Output of a DFT surrogate for possibly hypothetical materials:

ML-r2SCAN with HSE06 band edges run on Ga2CuAsSe2 (I-4m2, No. 119), vacant Cu site (Va_Cu), growth conditions most conducive to defect formation (remark: further charges may be stable) finished: ΔEf(q = 0) with the Fermi energy at the VBM = 0.5 eV
ML-r2SCAN+rVV10 with HSE06 band edges run on SnSr5Te2O4 (C2/m, No. 12), substitutional La impurity at the Sr site (La_Sr), growth conditions most conducive to defect formation (remark: further charges may be stable) finished: ΔEf(q = 0) with the Fermi energy at the VBM = 1.2 eV
ML-r2SCAN+rVV10 with HSE06 band edges run on ordered Mg0.5Cd0.5Te (P3m1, No. 156), substitutional Ga impurity at the Mg site (Ga_Mg), growth conditions most conducive to defect formation (remark: further charges may be stable) finished: ΔEf(q = 0) with the Fermi energy at the VBM = 1.2 eV
ML-r2SCAN with HSE06 band edges run on WSrSeO5F2 (P21/c, No. 14), interstitial H atom (H_i), growth conditions most conducive to defect formation (remark: further charges may be stable) finished: ΔEf(q = 0) with the Fermi energy at the VBM = 1.3 eV
ML-r2SCAN with HSE06 band edges run on ordered Ga0.25Al0.75P (P-43m, No. 215), substitutional Si impurity at the Al site (Si_Al), growth conditions most conducive to defect formation (remark: further charges may be stable) finished: ΔEf(q = 0) with the Fermi energy at the VBM = 1.0 eV
ML-r2SCAN with HSE06 band edges run on IrY3O6 (R-3, No. 148), interstitial Y (Y_i), growth conditions most conducive to defect formation (remark: further charges may be stable) finished: ΔEf(q = 0) with the Fermi energy at the VBM = 5.2 eV
ML-r2SCAN with HSE06 band edges run on LaAsO4 (P21/c), La vacancy, in the growth that favours it most (remark: further charges may be stable) finished: ΔEf(q = 0) with the Fermi energy at the VBM = 6.0 eV
ML-r2SCAN+rVV10 with HSE06 band edges run on MoCu2O4 (P-42m, No. 111), interstitial Mo (Mo_i), growth conditions most conducive to defect formation (remark: further charges may be stable) finished: ΔEf(q = 0) with the Fermi energy at the VBM = 6.4 eV